{"compound": "LaGeBO5", "space_group": "#144", "system": "P_{O}, at the allowed chemical potentials that minimize its formation energy", "method": "ML-r2SCAN with HSE06 band edges", "remark": "further charges may be stable", "midgap formation energy [eV]": 4.92}
{"compound": "trigonal Mg3Nb6O11(01-12)/hexagonal CdSe(11-20) interface", "method": "ML-r2SCAN+rVV10 with HSE06 band edges", "hole barrier from Mg3Nb6O11 into CdSe [eV]": 1.22}
{"compound": "SrMg2WO6", "space_group": "#146", "method": "ML-r2SCAN", "ε_s": 16.1}
{"compound": "Zr4NbC5", "space_group": "I4/m", "system": "(110) surface", "method": "ML-r2SCAN", "specific surface energy [J/m²]": 2.42}
{"compound": "LaSbSe4", "space_group": "P21/m", "method": "ML-PBEsol", "bulk modulus B [GPa]": 43.1}
{"compound": "non-crystalline Ni52Ta21Al16Zr11", "method": "ML-r2SCAN", "remark": "a learned potential made the glass", "formation energy relative to the pure elements [eV/atom]": -0.28}
{"compound": "Cu2CdGeS4", "space_group": "Pmn21", "system": "Cu on Cd's site, in the growth that favours it most", "method": "ML-r2SCAN with HSE06 band edges", "remark": "further charges may be stable", "midgap formation energy [eV]": 0.12}
{"compound": "Be12H9Br2NO2S", "space_group": "#2", "method": "ML-r2SCAN+rVV10", "formation enthalpy [eV/atom]": -0.69}
{"compound": "La12Zn3NiPd3Pt9", "space_group": "#65", "system": "(201) surface", "method": "ML-r2SCAN", "WF [eV]": 2.92}
{"compound": "Na4Li2MoRuO12", "space_group": "P-1", "system": "at 300 K", "method": "ML-r2SCAN", "lattice thermal conductivity κ_l in the absence of isotopic disorder [W m⁻¹ K⁻¹]": 1.38}
{"compound": "Nb", "space_group": "Im-3m", "system": "dilute Ru solute", "method": "ML-r2SCAN", "heat of solution ΔH_sol from the pure element [eV]": -1.14}
{"compound": "Ta4GaSn2", "space_group": "#63", "system": "(130) surface", "method": "an ML model of the study of adsorption in HSE06 (starting from r2SCAN's structures)", "HSE06 adsorption energy of H [eV]": -1.27}
{"compound": "AlAs(110)/Mg2Y interface", "method": "ML-r2SCAN with HSE06 band edges", "remark": "this method failed a lab check", "barrier height Φ_Bn [eV]": 0.59}
{"compound": "crystalline MoV/Al2O3, with 4.5 interfacial O atoms per nm²", "method": "ML-r2SCAN", "remark": "a learned potential made the glass; this method failed a lab check", "effective work function (EWF) [eV]": 4.30}
{"compound": "42La2O3·36Ta2O5·22Al2O3 glass", "method": "an ML model of a learned potential", "density (d) [g/cm³]": 6.09}
{"compound": "NiSeO4", "space_group": "#63", "system": "Se_O + O_Se antisite pair, charge: 0", "method": "ML-r2SCAN+U", "site-exchange energy for two neighboring atoms [eV]": 7.36}
{"compound": "IrPd3Al2", "space_group": "#62", "system": "(001) surface", "method": "ML-r2SCAN", "specific surface energy [J/m²]": 1.76}
{"compound": "Ge7P82Te11 glass", "method": "ML-r2SCAN+rVV10", "remark": "a learned potential made the glass", "formation energy relative to the pure elements [eV/atom]": 0.09}
{"compound": "CuSn2GaSe4", "space_group": "I-42m", "method": "ML-r2SCAN", "direction-averaged phonon thermal conductivity of the isotopically pure crystal at 300 K from the Boltzmann transport equation with r2SCAN [W m⁻¹ K⁻¹]": 1.03}
{"compound": "GaRu/SiO2", "method": "ML-r2SCAN", "remark": "a learned potential made the glass", "W_sep (unrelaxed) [J/m²]": 0.17}
{"compound": "Hg3Ge4", "space_group": "#164", "method": "ML-r2SCAN", "average linear thermal expansion coefficient at 300 K [ppm/K]": 18.4}
{"compound": "Ga8Re8BAs2C", "space_group": "#187", "method": "ML-r2SCAN", "predicted bandgap energy [eV]": 0.00}
{"compound": "Mo2CoGa3", "space_group": "#213", "method": "ML-r2SCAN", "bulk modulus B [GPa]": 200}
{"compound": "In5BrCl4", "space_group": "#87", "method": "ML-r2SCAN+rVV10", "predicted bandgap energy [eV]": 1.40}
{"compound": "GaAs0.8125P0.1875/AlAs0.5625P0.4375 on AlAs0.375P0.625(001)", "method": "ML-HSE06 + spin-orbit coupling", "remark": "this method failed a lab check", "electron barrier from GaAs0.8125P0.1875 into AlAs0.5625P0.4375 [eV]": -0.40}
{"compound": "Tc5As3", "space_group": "#193", "system": "(11-22) surface", "method": "ML-r2SCAN", "WF [eV]": 4.53}
{"compound": "Co2AlBi6", "space_group": "#162", "system": "(0001) surface", "method": "ML-r2SCAN+D4", "WF [eV]": 4.06}
{"compound": "AgY2CuS4", "space_group": "#96", "system": "(101) surface", "method": "ML-r2SCAN", "ionization potential (IP) [eV]": 4.96}
{"compound": "67.5ZnO·32.5In2O3 glass", "method": "ML-r2SCAN+rVV10", "remark": "a learned potential made the glass", "elastic modulus [GPa]": 101}
{"compound": "cubic MgPd(110) contact to tetragonal AgAlS2(101)", "method": "ML-r2SCAN+rVV10 with HSE06 band edges", "remark": "this method failed a lab check", "barrier height Φ_Bn [eV]": 1.34}
{"compound": "Ir2Te", "space_group": "P-3m1", "method": "ML-r2SCAN+rVV10", "average linear thermal expansion coefficient at 300 K [ppm/K]": 10.2}
{"compound": "Ni5GeO4(ScO3)2", "space_group": "Pmc21", "method": "ML-HSE06", "predicted bandgap energy [eV]": 2.73}